Machine-learning estimates for materials that may not exist.

1. tetragonal Ca<sub>2</sub>ZrO<sub>4</sub> (110) surface (space group I4/mmm, No. 139), from the bulk band edges: ML-DFT-HSE06 E<sub>vac</sub> − E<sub>VBM</sub> 6.55 eV
2. orthorhombic Li<sub>2</sub>Bi<sub>4</sub>Sb<sub>4</sub>Te<sub>10</sub>Se<sub>3</sub> (space group Cmce, No. 64): ML-r²SCAN+rVV10 bulk modulus B 32.7 GPa
3. hexagonal Mn<sub>2</sub>CrFe<sub>3</sub> (space group P6<sub>3</sub>/mmc, No. 194): ML-DFT-r2SCAN plasma frequency 2.76 eV
4. amorphous SiO<sub>2</sub>/HfO<sub>2</sub> interface with 10.9×10¹⁴ silver atoms per cm² added as an oxide layer: ML-DFT-r2SCAN (remark: a learned potential made the glass; this method failed a lab check; the HfO2 is largely crystalline) ΔV<sub>T</sub> -0.945 V